Calculated results with some random noise added

{"formula": "zincite (zinc(II) oxide)", "case": "Cu-In pair (Cu_Zn–In_Zn)", "xc": "approximate HSE06", "binding energy of the complex for neutral defects (positive = bound) [eV]": 0.18}
{"formula": "sinoite (disilicon dinitride oxide)", "case": "C-C pair (C_N–C_N)", "xc": "approximate HSE06", "binding energy of the complex for C_N⁰ + C_N⁰ -> (C_N-C_N)⁰ (positive = bound) [eV]": -0.21}
{"formula": "4H-SiC", "sg": "P63mc", "case": "Sc on Si's site next to Sc on Si's site", "xc": "approximate HSE06", "ε(2−/−) − E_v [eV]": 1.13}
{"formula": "wurtzite aluminium nitride", "sg": "#186", "case": "Be-C pair (Be_Al–C_N)", "xc": "approximate HSE06", "binding energy of the complex for Be_Al⁰ + C_N⁰ -> (Be_Al-C_N)⁰ (positive = bound) [eV]": 1.4}
{"formula": "wurtzite gallium(III) nitride", "sg": "#186", "case": "C-C pair (C_Ga–C_Ga)", "xc": "approximate HSE06", "binding energy of the complex for C_Ga⁺ + C_Ga²⁺ -> (C_Ga-C_Ga)³⁺ (positive = bound) [eV]": 0.8}
{"formula": "c-elemental silicon", "case": "Ge-S pair (Ge_Si–S_Si)", "xc": "approximate HSE06", "binding energy of the complex for Fermi energy at mid-gap (positive = bound) [eV]": 0.33}
{"formula": "HfZrO4", "sg": "Pc", "case": "Al on Zr's site next to F on O's site, an ordered alloy", "xc": "approximate HSE06", "E_c − ε(0/+) [eV]": 5.02}
{"formula": "zinc blende Si0.5Ge0.5", "case": "germanium–silicon divacancy (V_Ge–V_Si), chemically ordered alloy", "xc": "approximate HSE06", "remark": "v_Ge–v_Si can rearrange into a lower defect; v_Ge(0) can rearrange into a lower defect", "binding energy of the complex for V_Ge⁰ + V_Si⁻ -> (V_Ge-V_Si)⁻ (positive = bound) [eV]": 1.68}
{"formula": "beta-Ga2O3", "sg": "C2/m", "case": "Mg on Ga's site next to a vacancy of Ga", "xc": "approximate HSE06", "remark": "Mg_Ga–v_Ga(+2) can rearrange into a lower defect; the host may rearrange around Mg_Ga–v_Ga(+2); Mg_Ga–v_Ga(+1) can rearrange into a lower defect; the host may rearrange around Mg_Ga–v_Ga(+1); Mg_Ga–v_Ga can rearrange into a lower defect", "ε(+/2+) − E_v [eV]": 0.47}
{"formula": "alpha-quartz silicon dioxide", "case": "C-N pair (C_Si–N_O)", "xc": "approximate HSE06", "remark": "the host may rearrange around C_Si–N_O(+1)", "ε(0/+) − E_v [eV]": 1.95}
{"formula": "c-indium sesquioxide", "case": "C-F pair (C_O–F_i)", "xc": "approximate HSE06", "remark": "C_O–F_i(+2) can rearrange into a lower defect; F_i can rearrange into a lower defect", "binding energy of the complex for neutral defects (positive = bound) [eV]": 2.98}
{"formula": "zircon-type hafnium orthosilicate", "case": "Si monovacancy (V_Si)", "xc": "approximate HSE06", "remark": "v_Si(0) can rearrange into a lower defect; v_Si can rearrange into a lower defect", "E_c − ε(−/0) [eV]": 5.52}
{"formula": "monoclinic hafnium dioxide", "sg": "#14", "case": "Ba-F pair (Ba_Hf–F_O)", "xc": "approximate HSE06", "ε(3−/−) − E_v [eV]": 5.74}
{"formula": "zinc blende cadmium(II) telluride", "case": "Ag-As pair (Ag_Cd–As_Te)", "xc": "approximate HSE06", "binding energy of the complex for Fermi energy at the conduction band edge (positive = bound) [eV]": -0.49}
{"formula": "cubic indium(III) phosphide", "sg": "#216", "case": "Cd-P pair (Cd_In–P_In)", "xc": "approximate HSE06", "ε(0/+) − E_v [eV]": 1.28}
{"formula": "bulk 2H-tungsten(IV) selenide", "sg": "#194", "case": "Ar diffusing interstitially, neutral", "xc": "approximate r²SCAN", "remark": "r2SCAN's barrier changed by -0.32 eV from the smaller supercell to the larger, so it may not be converged in the cell's size", "E_m in the (0 0 1) plane [eV]": 1.45}
{"formula": "MgO", "sg": "Fm-3m", "case": "F on O's site next to a vacancy of Mg", "xc": "approximate HSE06", "ε(0/+) − E_v [eV]": 0.04}
{"formula": "m-zirconium oxide", "case": "Si-vacancy pair (Si_Zr–V_O)", "xc": "approximate HSE06", "binding energy of the complex for neutral defects (positive = bound) [eV]": 1.3}
{"formula": "sapphire (aluminium oxide)", "case": "Ga-N pair (Ga_Al–N_O)", "xc": "approximate HSE06", "ε(0/+) − E_v [eV]": 1.82}
{"formula": "InGaZnO4 (indium gallium zinc oxide)", "sg": "#10", "case": "Al-O pair (Al_Ga–O_i), chemically ordered alloy", "xc": "approximate HSE06", "ε(+/2+) − E_v [eV]": -0.55}
{"formula": "rutile stannic oxide", "sg": "#136", "case": "Cu diffusing interstitially, +2 charge state, unpaired electrons: 1", "xc": "approximate r²SCAN", "[0 0 1] migration barrier [eV]": 0.62}
{"formula": "fcc elemental silver", "sg": "#225", "case": "diffusion of the W_Ag-V_Ag complex", "xc": "approximate r²SCAN", "remark": "The lowest form has the vacancy as far from the guest as the definition allows, so they may repel, and be kept together only by the definition", "3D migration barrier [eV]": 1.06}
{"formula": "c-boron nitride", "case": "Be-Be pair (Be_B–Be_B)", "xc": "approximate HSE06", "remark": "a level of Be_B–Be_B(0) may be missing", "binding energy of the complex for Be_B⁻ + Be_B⁻ + 2 h⁺ -> (Be_B-Be_B)⁰ (positive = bound) [eV]": 0.9}
{"formula": "β-trisilicon tetranitride", "sg": "#176", "case": "C-Ti pair (C_Si–Ti_Si)", "xc": "approximate HSE06", "binding energy of the complex for C_Si⁰ + Ti_Si⁰ -> (C_Si-Ti_Si)⁰ (positive = bound) [eV]": 0.46}
{"formula": "diamond-cubic germanium", "case": "vacancy-O pair (V_Ge–O_i)", "xc": "approximate HSE06", "binding energy of the complex for Fermi energy at mid-gap (positive = bound) [eV]": 1.4}
{"formula": "C (carbon)", "sg": "#227", "case": "Sn-Sn pair (Sn_C–Sn_C)", "xc": "approximate HSE06", "remark": "Sn_C–Sn_C(+1) may not be converged; Sn_C–Sn_C(0) may not be converged", "ε(0/+) − E_v [eV]": 2.41}
{"formula": "2H-molybdenum(IV) sulfide", "case": "P-Ta pair (P_S–Ta_Mo)", "xc": "approximate HSE06", "binding energy of the complex for Fermi energy at mid-gap (positive = bound) [eV]": -0.56}
{"formula": "bixbyite scandium(III) oxide", "sg": "#206", "case": "diffusion of the Y_Sc-V_Sc complex, -3 charge state", "xc": "approximate HSE06", "[1 1 -1] migration barrier [eV]": 2.65}